Learned estimates of DFT results for known or invented materials (not first-principles results):

Q: What does ML-r²SCAN+rVV10 give for monolayer InSe on ZrN(100)?
A: The ideal work of separation (unrelaxed) is 1.70 J/m².